Estimates, from a fitted model

Columns: ML-estimated band gap [electron volts]; ML-estimated point of fusion [K]; ML-estimated volume per atom [Å³]; ML-estimated Debye temperature [kelvins]
GaSb0.83P0.17 = 0.82, 1012, 27, 287
Al0.2In0.8As = 0.84, 1240, 27, 261
Cs0.55Rb0.45CuZrS3 = 1.45, 1371, 23, 244
FeNbSr2O6 = 2.12, 2133, 12.5, 480
YTe0.6S2.4 = 1.79, 1312, 23, 251
Cr0.1Co0.9F2 = 4.96, 1308, 11.7, 424
Hg3S2I1.6Br0.4 = 2.28, 749, 30, 113
Li0.9Zn0.1NbO3 = 3.77, 1466, 10.7, 519
Pnma EuGeNO2 = 2.16, 1666, 13.2, 409
KGa1.97Fe0.03Cl7 = 4.76, 464, 29, 163
ScKSe2 = 2.43, 1592, 26, 277
ScCsS2 = 3.18, 1730, 26, 288
Lu2Na2S5 = 2.84, 1453, 22, 257
CuBiF2Se6 = 1.16, 714, 23, 173
MoAg4S5 = 1.85, 974, 23, 167
P213 Si0.36Ge0.64Ru = 0.20, 1827, 13.8, 418
Bi2PdS4 = 0.73, 1054, 23, 182
NaIn0.92Ga0.08Se2 = 2.72, 1072, 24, 214
AgNa2P3 = 1.46, 864, 21, 277
Ga0.6B0.4As = 1.62, 1347, 18.8, 411
YIn3S6 = 1.27, 1329, 22, 276
Tl2SiAs4Se9 = 1.45, 674, 27, 150
Pb0.9Sr0.1S = 0.91, 1284, 26, 201
P2_1/c CdTeAs = 0.80, 991, 27, 179
Ga1.17Sb0.83Te0.3 = 0.74, 986, 28, 257
Mg3O0.05S1.95Se = 4.57, 1757, 18.7, 443
Ag0.85Cu0.15AlGeSe4 = 2.08, 1057, 24, 222
CeGeNO2 = 2.66, 1912, 14.5, 412
K3Sm(PS4)2 = 3.04, 1087, 26, 217
CuC4S2I2 = 1.83, 677, 23, 172
BeS0.95Te0.05 = 3.96, 2181, 14.9, 635
Mo0.9Pb2S0.1O5 = 3.93, 1202, 16.8, 195